Values estimated by a neural network (not calculations):

ML-r²SCAN+rVV10 run on amorphous Te₇₃Sb₁₆Se₁₁ (remark: a learned potential made the glass) finished: formation energy = 0.05 eV/atom
ML-r²SCAN run on BeInAlS₄(110) surface (I-4) finished: adsorption energy of O by r2SCAN = 0.85 eV
ML-r²SCAN with hybrid band edges run on 4H-SiC channel with an amorphous Zr₀.₇Al₀.₃N₁.₂₃ dielectric (remark: a learned potential made the glass; this method failed a lab check) finished: electron barrier = -0.52 eV
ML-r²SCAN run on CuCoGe(001) surface (P4/nmm) finished: work function = 4.46 eV